Li18Al3Ag7Te2As10 [C2/c], at 300 K / ML-r2SCAN+rVV10 / lattice thermal conductivity in 100 nm grains: 0.72 W/(m K)
Na16Hf2Co2NiO18 [Fmm2], at 300 K / ML-r2SCAN+U / lattice thermal conductivity in 100 nm grains: 1.81 W/(m K)
ordered SrS0.8Se0.2 [Cm], at 300 K / ML-r2SCAN+rVV10 / lattice thermal conductivity in 100 nm grains: 3.86 W/(m K)
RbZn4P3 [P4/mmm], at 300 K / ML-r2SCAN / lattice thermal conductivity in 100 nm grains: 1.67 W/(m K)
CdVMoO6 [P2_1/c], at 300 K / ML-r2SCAN+U / lattice thermal conductivity in 100 nm grains: 1.77 W/(m K)
LiNi2NbS4 [P-42m], at 300 K / ML-r2SCAN / lattice thermal conductivity in 100 nm grains: 2.31 W/(m K)
KScMnZnS4 [C2/c], at 300 K / ML-r2SCAN / lattice thermal conductivity in 100 nm grains: 1.38 W/(m K)
MgCSeS2 [C2/m], at 300 K / ML-r2SCAN+rVV10 / lattice thermal conductivity in 100 nm grains: 2.67 W/(m K)
BaTi3Bi2P6O27 [P1], at 300 K / ML-r2SCAN / lattice thermal conductivity in 100 nm grains: 1.02 W/(m K)
Ca2LaTaO6 [R-3], at 300 K / ML-r2SCAN / lattice thermal conductivity in 100 nm grains: 2.04 W/(m K)
Bi2O2IBr [P4mm], at 300 K / ML-r2SCAN / lattice thermal conductivity in 100 nm grains: 2.00 W/(m K)
calcium hydride fluoride (CaHF) [P4/nmm], at 300 K / ML-r2SCAN+rVV10 / lattice thermal conductivity in 100 nm grains: 7.6 W/(m K)
Ba2NiRhO6 [I4/m], at 300 K / ML-r2SCAN+U / lattice thermal conductivity in 100 nm grains: 2.46 W/(m K)
CuAs2O6 [Pmm2], at 300 K / ML-r2SCAN / lattice thermal conductivity in 100 nm grains: 7.3 W/(m K)
CaSiTe [P2_1/c], at 300 K / ML-r2SCAN / lattice thermal conductivity in 100 nm grains: 1.35 W/(m K)
MoPt34Se3S35 [P3m1], at 300 K / ML-r2SCAN / lattice thermal conductivity in 100 nm grains: 6.3 W/(m K)
Li4Ca3Cd3Se4O4 [P-42m], at 300 K / ML-r2SCAN / lattice thermal conductivity in 100 nm grains: 2.05 W/(m K)
TiGeO4 [I-4m2], at 300 K / ML-r2SCAN / lattice thermal conductivity in 100 nm grains: 12.8 W/(m K)
ordered Mg0.25Zn0.75S [Pm], at 300 K / ML-r2SCAN / lattice thermal conductivity in 100 nm grains: 6.0 W/(m K)
KLaS2 [R-3m], at 300 K / ML-r2SCAN+rVV10 / lattice thermal conductivity in 100 nm grains: 2.99 W/(m K)
Y2AlN3 [Cmc2_1], at 300 K / ML-r2SCAN / lattice thermal conductivity in 100 nm grains: 6.3 W/(m K)
Mn2GeS4 [P2_1/c], at 300 K / ML-r2SCAN / lattice thermal conductivity in 100 nm grains: 1.36 W/(m K)
Hg3ZnTe4 [Pmn21], at 300 K / ML-r2SCAN+rVV10 / lattice thermal conductivity in 100 nm grains: 0.374 W/(m K)
BaAg(NO3)F2 [P63/m], at 300 K / ML-r2SCAN / lattice thermal conductivity in 100 nm grains: 0.83 W/(m K)
Au6ZrWS8 [F-43m], at 300 K / ML-r2SCAN / lattice thermal conductivity in 100 nm grains: 0.53 W/(m K)
Bi2FeAlO6 [R-3], at 300 K / ML-r2SCAN+U / lattice thermal conductivity in 100 nm grains: 2.27 W/(m K)
Ho2Cu2O5 [Pna2_1], at 300 K / ML-r2SCAN+U / lattice thermal conductivity in 100 nm grains: 3.41 W/(m K)
mercury(II) bromide (HgBr2) [Pnnm], at 300 K / ML-r2SCAN+rVV10 / lattice thermal conductivity in 100 nm grains: 0.401 W/(m K)
MoSeO6 [R-3], at 300 K / ML-r2SCAN / lattice thermal conductivity in 100 nm grains: 9.5 W/(m K)
DyCo3Fe4O12 [Im-3], at 300 K / ML-r2SCAN+U / lattice thermal conductivity in 100 nm grains: 3.69 W/(m K)
SrAl2S4 [Cccm], at 300 K / ML-r2SCAN / lattice thermal conductivity in 100 nm grains: 3.20 W/(m K)
Sr3CaMn3TiO12 [Pma2], at 300 K / ML-r2SCAN+U / lattice thermal conductivity in 100 nm grains: 3.63 W/(m K)